ML estimates for real and hypothetical materials (not calculations).

With ML-r2SCAN+rVV10, we obtain for glassy 57.1SiO₂–13.7B₂O₃–10.6Al₂O₃–18.6SrO (mol%) (remark: a learned potential made the glass) an E_form of -3.00 eV per atom. Calculations on GaP₀.₁₈₇₅As₀.₈₁₂₅/Zn₀.₅₆₂₅Hg₀.₄₃₇₅S grown on AlAs(001) with ML-HSE06 + spin-orbit coupling (remark: this method failed a lab check) yield a valence band discontinuity ΔEv (positive if higher in GaAs₀.₈₁₂₅P₀.₁₈₇₅) of 0.95 eV.